Approximate values from a learned model for real and hypothetical materials (not first-principles results).

Calculations on BaLaAgSe$_{3}$ [Pnma] with ML-r²SCAN and r²SCAN+rVV10 yield a static dielectric constant of 15.